Machine-learning estimates, not calculations

- film of rhombohedral MoB₂(10-14) on hexagonal WB₂(10-12): estimated r²SCAN+rVV10 interface separation energy 4.56 J/m²
- film of hexagonal PtSn(10-10) on orthorhombic BaTiO₃(100): estimated r²SCAN+rVV10 (remark: this method failed a lab check: work of separation) interface separation energy 0.97 J/m²
- film of orthorhombic PtO₂(110) on rhombohedral Ba₂BiSbO₆(01-12): estimated r²SCAN+rVV10 interface separation energy 1.19 J/m²
- film of hexagonal Ru(0001) on orthorhombic NiGe(001): estimated r²SCAN+rVV10 interface separation energy 3.33 J/m²
- Cmcm ZrSi(010) on P63/mmc Zr(10-10): estimated r²SCAN+rVV10 interface separation energy 3.55 J/m²
- film of cubic Ag(111) on hexagonal AlB₂(0001): estimated r²SCAN+rVV10 interface separation energy 2.55 J/m²
- film of tetragonal VNi₃(101) on cubic V(110): estimated r²SCAN+rVV10 interface separation energy 5.26 J/m²
- film of cubic ZrRu(100) on cubic Al(111): estimated r²SCAN+rVV10 interface separation energy 4.99 J/m²
- film of cubic FeNi₃(100) on cubic MgAl₂O₄(100): estimated r²SCAN+rVV10 (remark: this method failed a lab check: work of separation) interface separation energy 1.99 J/m²
- film of cubic Co(110) on orthorhombic Zn₂SnO₄(010) [spinel (110)]: estimated r²SCAN+rVV10 (remark: this method failed a lab check: work of separation) interface separation energy 2.66 J/m²
- W(110)/TaC(110): estimated r²SCAN+rVV10 (remark: this method has passed no lab check, and failed one on pairs that react) work of interfacial separation per unit area 5.45 J/m²
- film of rhombohedral MoS₂(0001) on rhombohedral RbSmSe₂(0001): estimated r²SCAN+rVV10 interface separation energy 0.3 J/m²
- film of cubic Co₂MnSi(110) on tetragonal Hf₂Si(001): estimated r²SCAN+rVV10 interface separation energy 4.12 J/m²
- P6/mmm HfB2(0001) on R-3c GaF3(01-12): estimated r²SCAN+rVV10 (remark: this method failed a lab check: work of separation) interface separation energy 2.91 J/m²
- film of orthorhombic RuAl₂(101) on HfO₂(010) [Pbca]: estimated r²SCAN+rVV10 interface separation energy 2.09 J/m²
- film of cubic Ni(111) on orthorhombic FeAl₃Si₂(110): estimated r²SCAN+rVV10 interface separation energy 3.97 J/m²
- film of cubic YAg(111) on orthorhombic CuTe(001): estimated r²SCAN+rVV10 interface separation energy 1.53 J/m²
- film of hexagonal Cr₂AlC(0001) on TiSi₂(111) [Fddd]: estimated r²SCAN+rVV10 interface separation energy 4.19 J/m²
- film of hexagonal Cr₂AlC(0001) on hexagonal Pt₂B(0001): estimated r²SCAN+rVV10 interface separation energy 5.28 J/m²
- film of orthorhombic Sr₂GeSe₄(010) on monoclinic ScTaO₄(110): estimated r²SCAN+rVV10 interface separation energy 0.78 J/m²
- P4132 Ta3Al2C(110) on R-3 CaSnO3(10-14): estimated r²SCAN+rVV10 (remark: this method failed a lab check: work of separation) interface separation energy 2.21 J/m²
- film of orthorhombic Ga(001) on hexagonal LiO(10-12): estimated r²SCAN+rVV10 (remark: this method failed a lab check: work of separation) interface separation energy 1.18 J/m²
- Ca(111)/Sb₂O₃(100): estimated r²SCAN+rVV10 (remark: this method failed a lab check: a work of adhesion's change between two substrates) work of interfacial separation per unit area 0.76 J/m²
- film of hexagonal MoP(10-11) on cubic LaP(100): estimated r²SCAN+rVV10 (remark: this method failed a lab check: work of separation) interface separation energy 2.54 J/m²
- Pm-3m LuPd(110) on Cmcm Hf3AlN(001): estimated r²SCAN+rVV10 interface separation energy 2.66 J/m²
- Fd-3m LaPt2(110) on Pm-3m KMgF3(110): estimated r²SCAN+rVV10 (remark: this method failed a lab check: work of separation) interface separation energy 0.96 J/m²
- film of cubic Ta(100) on tetragonal In(101): estimated r²SCAN+rVV10 interface separation energy 2.89 J/m²
- film of rhombohedral Ba₂NF(0001) on cubic Si(111): estimated r²SCAN+rVV10 interface separation energy 1.64 J/m²
- Hf(0001) on La2SiO5(100) (X1 oxyorthosilicate structure): estimated r²SCAN+rVV10 (remark: this method failed a lab check: a work of adhesion's change between two substrates) work of interfacial separation per unit area 1.56 J/m²
- P-6m2 ZrTe(11-20) on Cmcm ZrGe2(010): estimated r²SCAN+rVV10 interface separation energy 2.31 J/m²
- film of orthorhombic Ag₂GeS₃(100) on orthorhombic AlInN₂(010) [wurtzite (10-10)]: estimated r²SCAN+rVV10 interface separation energy 0.86 J/m²
- film of orthorhombic TaB(111) on orthorhombic ScGe(111): estimated r²SCAN+rVV10 interface separation energy 3.26 J/m²